ScCoB₄ in Pbam, no. 55 by ML-r²SCAN -> interband contribution to ε2 at 1.25 eV 19.4
Hf₃CoCu₂ in P4/mmm, no. 123 by ML-r²SCAN -> interband contribution to ε2 at 1.25 eV 22.6
Cu₆ZnAu in P6̄m2, no. 187 by ML-r²SCAN -> interband contribution to ε2 at 1.25 eV 13.6
YNi₁₂ in I4/mmm, no. 139 by ML-r²SCAN -> interband contribution to ε2 at 1.25 eV 33.9
TaSi in Cmcm, no. 63 by ML-r²SCAN -> interband contribution to ε2 at 1.25 eV 27.1
Hf5TaOs4 in P4/mmm by ML-r²SCAN -> interband contribution to ε2 at 1.25 eV 24.7
Zr₂IrSe₄S₂ in C2/m, no. 12 by ML-r2SCAN+rVV10 -> interband contribution to ε2 at 1.25 eV 3.11
Ti₄AlCdC₂ in Pmm2, no. 25 by ML-r²SCAN -> interband contribution to ε2 at 1.25 eV 23.0
AuCu2Ga3 in P4/mmm by ML-r²SCAN -> interband contribution to ε2 at 1.25 eV 39.3
Ta₄W₃Mn in P4/mmm, no. 123 by ML-r²SCAN -> interband contribution to ε2 at 1.25 eV 27.3
TiTaRhAu in P4mm, no. 99 by ML-r²SCAN -> interband contribution to ε2 at 1.25 eV 33.5
Pu₄Te₇ in I4̄2m, no. 121 by ML-r²SCAN -> interband contribution to ε2 at 1.25 eV 8.0
Ba₃In₃Au₄ in Amm2, no. 38 by ML-r²SCAN -> interband contribution to ε2 at 1.25 eV 26.3
Li₄As₃Se₈ in R3̄m, no. 166 by ML-r2SCAN+rVV10 -> interband contribution to ε2 at 1.25 eV 2.64
Pb₃SnS₄ in P4/mmm, no. 123 by ML-r2SCAN+rVV10 -> interband contribution to ε2 at 1.25 eV 5.40
La₆Zn₄In₃Pd in I4̄2m, no. 121 by ML-r²SCAN -> interband contribution to ε2 at 1.25 eV 33.3
Ca₃Hf₂TiSb₆ in C2/m, no. 12 by ML-r²SCAN -> interband contribution to ε2 at 1.25 eV 22.7
Ca₂V₃Sb in R3̄m, no. 166 by ML-r²SCAN -> interband contribution to ε2 at 1.25 eV 25.9
La2AsS in R-3m by ML-r²SCAN -> interband contribution to ε2 at 1.25 eV 0.264
Ba₂YGa₂Bi₄ in C2/m, no. 12 by ML-r2SCAN+rVV10 -> interband contribution to ε2 at 1.25 eV 12.6
TaCrSi₄ in C2/m, no. 12 by ML-r²SCAN -> interband contribution to ε2 at 1.25 eV 13.4
MnPd₄RuP in P4/mmm, no. 123 by ML-r²SCAN -> interband contribution to ε2 at 1.25 eV 33.3
Sr₂Zr₆IrPt in Ibam, no. 72 by ML-r²SCAN -> interband contribution to ε2 at 1.25 eV 26.0
Zr2Bi3PtRh14 in Pm-3m by ML-r²SCAN -> interband contribution to ε2 at 1.25 eV 50.0
YNi₂BiTe in Fmm2, no. 42 by ML-r²SCAN -> interband contribution to ε2 at 1.25 eV 19.4
LaSc₂Cu₉ in R3̄m, no. 166 by ML-r²SCAN -> interband contribution to ε2 at 1.25 eV 27.2
W15MnB16 in C2 by ML-r²SCAN -> interband contribution to ε2 at 1.25 eV 43.0
AgHgIn₂O₄ in Fmm2, no. 42 by ML-r2SCAN+rVV10 -> interband contribution to ε2 at 1.25 eV 1.30
Sc₂Ru₃Si₄ in Cmce, no. 64 by ML-r²SCAN -> interband contribution to ε2 at 1.25 eV 24.7
Ti6Pt2W3C2N5 in Cm by ML-r²SCAN -> interband contribution to ε2 at 1.25 eV 35.5
TaTiNP in P6̄m2, no. 187 by ML-r²SCAN -> interband contribution to ε2 at 1.25 eV 24.4
MgPdPtGe₂ in P4/nmm, no. 129 by ML-r²SCAN -> interband contribution to ε2 at 1.25 eV 30.6